| Compound | Space group | System | Theory | Remark | Result |
|---|---|---|---|---|---|
| CsGaSe2 | I-42d | - | ML-r²SCAN | - | modulus of elasticity in shear 11 GPa |
| a-Al0.5Er0.5O1.09N0.27 deposited on 1L WS2 | - | - | ML-r2SCAN with hybrid band edges | a learned potential made the glass; this method failed a lab check; 4f levels left out | conduction band discontinuity (barrier for electrons) 2.5 eV |
| rhombohedral Mg4 Mo3 | No. 148 | (10-11)-oriented surface | ML-r²SCAN | - | r2SCAN Ead(CO) -1.9 eV |
| monoclinic Ba4 N4 Np1 | No. 12 | (203)-oriented surface | ML-r²SCAN | - | E_vac − EF 2.3 eV |
| monoclinic C16H12N8S2 | No. 14 | - | ML-HSE06 | - | estimated electronic band gap 3.4 eV |
| PbB2O4 | Pccn | - | ML-r²SCAN | - | average electron effective mass 0.9 mₑ |
| rhombohedral N2 Sr1 Ti1 | No. 166 | - | ML-r2SCAN, without spin-orbit coupling, over all directions | - | average electron effective mass 0.4 mₑ |
| PdPtS4 | C2/m | (001) surface | ML-r2SCAN+rVV10 | - | surface energy per unit area 0.3 J m⁻² |
| Sb(0001)/YTaO4(010) interface | - | - | ML-r2SCAN+rVV10 with HSE06 band edges | - | ΦBn 1.5 eV |
| C4H5LiO2 | C2/c | - | ML-r2SCAN and r2SCAN+rVV10 | - | high-frequency dielectric constant ε∞ 2.6 |
| InAs/Hg0.625Mg0.375Se on InP(001) | - | - | ML-HSE06 + SOC | this method failed a lab check | VBM of InAs relative to Hg0.625Mg0.375Se 0.7 eV |
| a-SiO2/(Ce,Ag)Ox/a-HfO2 (Ce:Ag = 75:25 in the interlayer) | - | - | ML-r²SCAN | a learned potential made the glass; this method failed a lab check; the HfO2 is largely crystalline | threshold voltage shift -0.57 V |
| orthorhombic Ag1 In1 Se3 Zn1 | No. 20 | - | ML-r²SCAN | - | r2SCAN high-frequency relative permittivity 7.6 |
| Mo3Si on amorphous SiO2 | - | - | ML-r²SCAN | a learned potential made the glass | unrelaxed work of separation 1.1 J m⁻² |
| hexagonal As2 Cd1 Cs7 In3 Te6 | No. 194 | Cs-site vacancy (V_Cs), growth conditions most conducive to defect formation | ML-r2SCAN with HSE06 band edges | further charges may be stable | formation energy (EF = Eg/2) 0.6 eV |
| YRhCuGe2 | I-4m2 | - | ML-r²SCAN | - | modulus of elasticity in shear 45 GPa |